These calculated values have been blurred a little, so none is exact

boron nitride (space group P63/mmc, No. 194), migration of the F_N–V_N pair, hexagonal, q = +3 by approximate r²SCAN (remark: r2SCAN's barrier changed by -0.39 eV from the smaller supercell to the larger, so it may not be converged in the cell's size; The guest and the vacancy have formal charges of one sign, so they may repel, and be kept together only by the definition; At the highest saddle the closed shell isn't the lowest electronic state) → migration barrier (in all three dimensions) 4.01 eV
carborundum (space group P63mc, No. 186), Na_i diffusion, 4H, q = +1 by approximate HSE → migration barrier (within the (0 0 1) plane) 3.14 eV
lanthanum sesquioxide (space group P-3m1, No. 164), Ni_i diffusion, hexagonal, q = 0 by approximate r²SCAN → migration barrier (within the (0 0 1) plane) 1.09 eV
gallium sesquioxide (space group C2/m, No. 12), Fe_i diffusion, β-phase, q = +3, unpaired electrons: 5 by approximate HSE → migration barrier (along [0 1 0]) 1.11 eV